Predictions of a model fitted to DFT for possibly hypothetical materials:

When the In0.1875Ga0.8125As0.6875Sb0.3125/Hg0.625Zn0.375S0.75Te0.25 interface, (001) orientation, at the in-plane lattice constant of InP is calculated with ML-HSE06+SOC (remark: this method failed a lab check), the electron barrier from the first layer into the second is -0.50 eV.
When the InxGa1−xAs (x = 0.6875)/In0.6875Al0.125Ga0.1875P interface, (001) orientation, at the in-plane lattice constant of InP is calculated with ML-HSE06+SOC (remark: this method failed a lab check), the electron barrier from the first layer into the second is 0.62 eV.
We ran ML-HSE06+SOC on the Al0.5625Ga0.4375As0.1875P0.8125/InxGa1−xP (x = 0.9375) interface, (110) orientation, at the in-plane lattice constant of InP (remark: this method failed a lab check) and found that its electron barrier from the first layer into the second is -0.13 eV.
When the InxGa1−xN (x = 0.25)/InxAl1−xN (x = 0.25) interface, (0001) orientation, at the in-plane lattice constant of ZnO is calculated with ML-HSE06+SOC (remark: this method failed a lab check), the electron barrier from the first layer into the second is 0.78 eV.
We ran ML-HSE06+SOC on the CdxMg1−xS (x = 0.0625)/GaAs interface, (001) orientation, at the in-plane lattice constant of GaAs (remark: this method failed a lab check) and found that its electron barrier from the first layer into the second is -0.43 eV.
We ran ML-HSE06+SOC on the AlxGa1−xAs (x = 0.4375)/In0.0625Al0.1875Ga0.75As interface, (001) orientation, at the in-plane lattice constant of In0.1875Al0.8125As (remark: this method failed a lab check) and found that its electron barrier from the first layer into the second is -0.31 eV.
When the MgxZn1−xS (x = 0.375)/GaN interface, (0001) orientation, at the in-plane lattice constant of ZnO is calculated with ML-HSE06+SOC (remark: this method failed a lab check), the electron barrier from the first layer into the second is -0.43 eV.
When In0.8125Ga0.1875As0.0625P0.9375/Al0.5Ga0.5As on GaAs(001) is calculated with ML-HSE06+SOC (remark: this method failed a lab check), the electron barrier from the first layer into the second is 0.51 eV.